# Approximate values from a learned model for materials that may not exist

formula & theory & unrelaxed work of separation [J/m²] \\
\hline
TaN(100)/ML WSe$_{2}$ contact & ML-r2SCAN+rVV10 & 1.13 \\
AuAl$_{2}$(111)/ML MoS$_{2}$ contact & ML-r2SCAN+rVV10 & 0.72 \\
NbC(100)/ML PtS$_{2}$ contact & ML-r2SCAN+rVV10 & 1.12 \\
Y(0001)/ML GeS contact & ML-r2SCAN+rVV10 & 4.75 \\
Cu(110)/ML WSSe (S side down) contact & ML-r2SCAN+rVV10 & 1.00 \\
monolayer ZrNCl on Sb(0001) & ML-r2SCAN+rVV10 & 0.20 \\
Ta(111)/ML HfS$_{2}$ contact & ML-r2SCAN+rVV10 & 2.43 \\
TiN(100)/ML GeS contact & ML-r2SCAN+rVV10 & 0.81 \\
monolayer arsenene on Tl(0001) & ML-r2SCAN+rVV10 & 0.48 \\
Fe(100)/ML WS$_{2}$ contact & ML-r2SCAN+rVV10 & 1.12 \\
IrTe$_{2}$/ML HfSe$_{2}$ contact & ML-r2SCAN+rVV10 & 0.28 \\
Ag(111)/ML h-BN contact & ML-r2SCAN+rVV10 & 0.41 \\
graphite/ML SnS contact & ML-r2SCAN+rVV10 & 0.31 \\
Os(10$\bar{1}$0)/ML Sb$_{2}$Te$_{3}$ contact & ML-r2SCAN+rVV10 & 3.36 \\
monolayer MoSSe (Se side down) on PdBi2 & ML-r2SCAN+rVV10 & 0.35 \\
Au(100)/ML BiOCl contact & ML-r2SCAN+rVV10 & 0.40 \\
TaS$_{2}$/ML BiOI contact & ML-r2SCAN+rVV10 & 0.25 \\
Td-MoTe$_{2}$/ML α-In$_{2}$Se$_{3}$ (tetrahedral In down) contact & ML-r2SCAN+rVV10 & 0.24 \\
PtTe$_{2}$/ML GaSe contact & ML-r2SCAN+rVV10 & 0.24 \\
TiN(110)/ML MoS$_{2}$ contact & ML-r2SCAN+rVV10 & 1.31 \\
Ru(10$\bar{1}$0)/ML HfS$_{2}$ contact & ML-r2SCAN+rVV10 & 2.10 \\
monolayer arsenene on Cu(110) & ML-r2SCAN+rVV10 & 1.26 \\
monolayer BiOCl on 1T-TaS2 & ML-r2SCAN+rVV10 & 0.23 \\
1T-TaS$_{2}$/ML MoSi$_{2}$N$_{4}$ contact & ML-r2SCAN+rVV10 & 0.31 \\
Bi(0001)/ML Sb$_{2}$Te$_{3}$ contact & ML-r2SCAN+rVV10 & 0.34 \\
IrTe$_{2}$/ML PtSe$_{2}$ contact & ML-r2SCAN+rVV10 & 0.38 \\
monolayer GaS on Cr(110) & ML-r2SCAN+rVV10 & 1.52 \\
monolayer MoTe2 on Fe(110) & ML-r2SCAN+rVV10 & 1.43 \\
Pb(110)/ML BiOCl contact & ML-r2SCAN+rVV10 & 0.28 \\
TaS$_{2}$/ML ZrS$_{2}$ contact & ML-r2SCAN+rVV10 & 0.26 \\
monolayer PdS2 on W(111) & ML-r2SCAN+rVV10 & 5.79 \\
TiTe$_{2}$/ML SnS contact & ML-r2SCAN+rVV10 & 0.33 \\